Estimates, from a fitted model

# ML-estimated refractive index; ML-estimated Debye temperature θ_D [kelvin]
Y0.7La0.3Cl3 is 1.81 235
TeCl2 (Pnma) is 2.28 151
CF2O3Pb2 (P4/mbm) is 1.95 214
CsLaO4Zr is 1.99 354
AuBa2NbO6 is 2.34 321
O12Pr4Zr3 is 2.11 482
Sc1.43Ga0.57O3 (R-3c) is 2.03 653
CaMgSe7V2 (P21/c) is 3.03 211